Estimated by a model fitted to DFT

Within surrogate HSE06, Ta atom at an interstitial site [+3] in ZrO2 (space group P42/nmc) (tetragonal) is found to have a hopping barrier for long-range diffusion of 1.98 eV. Interstitial Co atoms with charge 0 in ZnS (zinc-blende) was studied in estimated r2SCAN, where its migration barrier equals 0.45 eV. W_Zn with a neighbouring V_Zn with charge -1 in ZnTe (space group F-43m) (zinc-blende) was studied in ML-HSE06, where its long-range migration barrier equals 1.69 eV. Within ML-estimated r2SCAN, the B_Ti-V_Ti pair in rock-salt TiN is found to have a migration barrier of 2.98 eV. Ar migration by the interstitial mechanism in HfZrO4 (space group Pc) (ordered ferroelectric, charge 0) was studied in ML-r2SCAN, where its migration barrier equals 1.34 eV. Within estimated r2SCAN, P interstitial in the +1 charge state in SiC (space group P63mc) (4H) is found to have an energy barrier for diffusion (excluding formation) of 1.76 eV. Interstitially diffusing Bi [+1] in rhombohedral LiTaO3 was studied in estimated HSE06, where its long-range migration barrier equals 1.32 eV. Within ML-r2SCAN, vacancy-mediated B_Ni (V_Ni partner) in Ni (space group Fm-3m) (fcc) is found to have a long-range migration barrier of 1.08 eV. Vacancy-mediated potassium diffusion in La2O3 (space group P-3m1) (hexagonal, on La's site, paired with a vacancy of La, charge -5) was studied in surrogate r2SCAN, where its activation energy for migration equals 1.78 eV. Within surrogate r2SCAN, the interstitial Ge atom carrying total charge +2 in CaF2 (fluorite-type) is found to have an activation energy for migration of 1.66 eV. The +6 state of Mo_int in TiO2 (space group I41/amd) (anatase) was studied in ML-estimated r2SCAN, where its migration energy equals 2.26 eV. Interstitial Si atoms, q = -2 in C (space group Fd-3m) (diamond-cubic) was studied in ML-predicted r2SCAN, where its migration barrier equals 4.53 eV. The -2 state of vacancy-mediated Ta_In (V_In partner) in In2O3 (space group Ia-3) (bixbyite) was studied in surrogate r2SCAN, where its migration enthalpy equals 2.86 eV. Within estimated HSE06, the interstitial As atom [-1] in WS2 (bulk 2H) is found to have a kinetic barrier to long-range diffusion of 1.1 eV. Diffusing Sb interstitials carrying total charge +2 in CdTe (space group F-43m) (zinc-blende) was studied in ML-estimated r2SCAN, where its migration barrier equals 0.73 eV. As in interstitial configuration in charge state +5 in hafnon, HfSiO4 was studied in estimated r2SCAN, where its activation energy for migration equals 1.51 eV. Within ML-r2SCAN, Nb_int [+1] in BN (space group F-43m) (zinc-blende) is found to have a long-range migration barrier of 2.04 eV. Within estimated HSE06, diffusing As interstitials, q = +5 in garnet Y3Al5O12 is found to have a diffusion barrier of 1.67 eV. Migration of interstitial Sb in AlAs (space group F-43m) (zinc-blende, charge +1) was studied in estimated r2SCAN, where its migration barrier equals 1.05 eV. The interstitial As atom in charge state 0 in silicon was studied in surrogate HSE06, where its rate-limiting migration barrier equals 0.3 eV. Within surrogate r2SCAN, Co-site H with an adjacent Co vacancy in Co (space group P63/mmc) (hcp) is found to have an activation energy for migration of 0.59 eV. Within ML-r2SCAN, C atom at an interstitial site carrying total charge +2 in β-Ga2O3 is found to have an activation energy for migration of 1.25 eV. Al-site Cu with an adjacent Al vacancy in Al (fcc) was studied in ML-estimated r2SCAN, where its hopping barrier for long-range diffusion equals 0.75 eV. Within ML-predicted r2SCAN, Cd_Al–V_Al pair carrying total charge -4 in AlN (space group P63mc) (wurtzite) is found to have an energy barrier for diffusion (excluding formation) of 2.42 eV.